Machine-learning estimates, not calculations

Within ML-estimated DFT-HSE06, a B-on-Hf substitution paired with an O self-interstitial in o-HfO₂ (Pca2₁) is found to have a binding energy (positive if they attract) (B_Hf(0) + O_i(+2) → B_Hf–O_i(+2)) of 1.7 eV.
Within ML-DFT-HSE06, diffusion of the Zr_Si-Va_Si complex in 3C-SiC (F4̄3m) (doubly negative) is found to have a migration barrier of 4.11 eV.
Within estimated DFT-r2SCAN, migration of the Mo interstitial in AlN (triply positive) is found to have a migration barrier of 2.33 eV.
Within estimated DFT-HSE06, Ga on Zr's site next to Mn on Zr's site in monoclinic ZrO2 (P21/c) is found to have a binding energy (positive if they attract) (Fermi level at mid-gap) of 0.04 eV.
An In-on-Ga substitution paired with a Nb-on-Ga substitution in beta-Ga₂O₃ (C2/m) was studied in ML-estimated DFT-HSE06 (remark: shallow levels aren't counted), where its transition level above valence band (+2/+1) equals 2.79 eV.